Machine-learning estimates, not calculations

NiGe (210)/Be (0001) interface by ML-r2SCAN+rVV10 (remark: this method has passed no lab check, and failed one on pairs that react) => work of separation 2.66 J/m²
SmRh (111) grown on Nb5Ge3 (110) by ML-r2SCAN+rVV10 => work of separation 3.76 J/m²
ScPt3 (100) grown on LiPd (10-10) by ML-r2SCAN+rVV10 => work of separation 3.49 J/m²
hexagonal CdSe (0001)B grown on cubic CdS (111)A by ML-r2SCAN+rVV10 => work of separation 1.43 J/m²